Estimates from a network trained on simulations for known or invented materials (not calculations):

ML-HSE06 predicts that Zr2TiPt4Bi4 (space group I-42m, no. 121) has a high-frequency dielectric constant of 18.6.